Formula; Space group; System; Functional; Remark; Result
Ba4GeTe2; I-42d; -; ML-r2SCAN+rVV10; -; estimated VBM–CBM gap 0.9 eV
P6_3/mmc Ru(10-10) on a Pnma Ca2Ge(100) substrate; -; -; ML-r2SCAN+rVV10 with HSE06 band edges; this method failed a lab check; n-type barrier height 0.2 eV
W2NiO7; P2/c; -; ML-r2SCAN+U; -; effective mass of a hole (m*h) 4 m0
Zn4HgCs10Ge4SiPo20; I-4; -; ML-HSE06; -; enthalpy of formation -0.5 eV atom⁻¹
Fm-3m KBr(100)/Pm-3m CsBr(100) interface; -; -; ML-r2SCAN+rVV10; this method failed a lab check; work per unit area to separate the interface into two free surfaces 0.3 J m⁻²
TlNiCsI6; C2/c; -; ML-r2SCAN+U; -; estimated VBM–CBM gap 1.0 eV
Ga3TiSr; Cmcm; (010) slab; ML-r2SCAN; -; work function Φ 2.5 eV
Cu2Ga2Te3S; C2; Mg on Ga's site, in the growth that favours it most; ML-r2SCAN+rVV10 with HSE06 band edges; further charges may be stable; formation energy with the Fermi level at midgap 0.4 eV
amorphous Sn75Zn11In8Ga6 oxide; -; -; ML-r2SCAN+rVV10; a learned potential made the glass; formation energy E_f -1.7 eV atom⁻¹
In0.375Al0.625As0.9375Sb0.0625/GaP on GaSb(001); -; -; ML-HSE06 with spin–orbit coupling; this method failed a lab check; conduction band lineup (GaP measured from In0.375Al0.625As0.9375Sb0.0625) -0.4 eV
P2_13 RhSi(111) on a P-3m1 Ag2BaS2(0001) substrate; -; -; ML-r2SCAN+rVV10 with HSE06 band edges; this method failed a lab check; n-type barrier height 0.5 eV
Ni5Si3; I4/mcm; (211) slab; ML-r2SCAN; -; work function Φ 4.9 eV
CsNa6Al2GaS8; C2/c; -; ML-r2SCAN and HSE06; -; total (electronic + ionic) dielectric constant 9
AuRb2ClF8; C2; -; ML-r2SCAN; without LO-TO splitting; maximum zone-center phonon frequency (no LO-TO splitting) 677 1/cm
GaAsSb (87.5% Sb)/In0.0625Ga0.9375As0.3125Sb0.6875, coherently strained to (001)-oriented InAs; -; -; ML-HSE06 with spin–orbit coupling; this method failed a lab check; conduction band lineup (In0.0625Ga0.9375As0.3125Sb0.6875 measured from GaAs0.125Sb0.875) -0.2 eV
Ta2Hf2Te5As; P4/nmm; -; ML-PBEsol with spin–orbit coupling; -; ρ(300 K) 80 μΩ·cm